At the ML-HSE level, C7H3O2N2Cl (P-1) shows a predicted electronic band gap of 2.86 eV. According to ML-HSE, Mg₄(BH₄)(BO₃)₂F (P2, monoclinic) has a predicted electronic band gap of 6.40 eV. According to ML-HSE, Y₂Fe₂O₃S₂ (I4/mmm, tetragonal) has a predicted electronic band gap of 2.85 eV. According to ML-HSE, MgCd3O4 (R-3m) has a predicted electronic band gap of 1.68 eV. At the ML-G0W0 with spin-orbit coupling level, Ca₂Ti₄Sn₅Hg₃O₂₁ (C2/c, monoclinic) shows a predicted electronic band gap of 2.73 eV. According to ML-HSE, Li₄InGa₃Te₈ (P4̄, tetragonal) has a predicted electronic band gap of 2.37 eV. According to ML-HSE, NaInHfS₄ (P2₁/m, monoclinic) has a predicted electronic band gap of 2.19 eV. According to ML-HSE, CrSn₂O₄(PO₄)₂ (P1̄, triclinic) has a predicted electronic band gap of 3.73 eV. At the ML-HSE level, CsRbZnI₄ (P2₁/m, monoclinic) shows a predicted electronic band gap of 4.20 eV. At the ML-GW (G₀W₀@HSE06) level, Ti20GaSn3Sb8 (P63/mmc) shows a predicted electronic band gap of 0.59 eV. According to an ML model of an optimally tuned hybrid with spin-orbit coupling, AcWO4Br (P21/c) has a predicted electronic band gap of 5.27 eV. At the ML-HSE level, C₆H₆ON (P2₁/c, monoclinic) shows a predicted electronic band gap of 3.87 eV.